Estimates, from a fitted model

# ML-estimated fundamental gap [eV]; ML-estimated enthalpy of formation [eV/at.]; ML-estimated melting temperature [K]
Bi$_4$BrO$_4$F$_3$ = 3.21 -1.7 1024
Si$_6$Br$_{10}$O$_7$ = 6.14 -1.9 457
Sm$_2$C$_2$O$_7$ = 5.96 -2.8 1466
Sb$_{0.95}$Al$_{0.05}$AsO$_4$ = 3.94 -1.5 933
Ge$_{0.32}$Sn$_{0.68}$S = 1.29 -0.49 962
LiFe$_{0.9}$Sc$_{0.1}$O$_2$ = 2.11 -2.1 1500
AlMg$_2$SrN$_3$ = 3.33 -1.1 1699
Sr$_7$Sn$_5$S$_{15}$ = 2.02 -1.5 1286
Nb$_2$BaAs$_2$O$_{11}$ = 3.37 -2.4 1454
MnTe$_{0.7}$S$_{0.3}$ = 1.79 -0.66 1334
Ba$_2$Zn$_{0.2}$B$_2$Te$_{0.1}$S$_{5.1}$ = 3.25 -1.4 1209
Rb2HfBr2Cl4 = 4.41 -2.2 999
LuLaCl$_5$O$_{16}$ = 7.22 -0.9 644
K$_3$LaSb$_2$S$_8$ = 2.26 -1.1 979
NiKCO$_3$F = 4.43 -1.9 1213
Li8N2Se0.96S0.04 = 2.77 -0.72 1127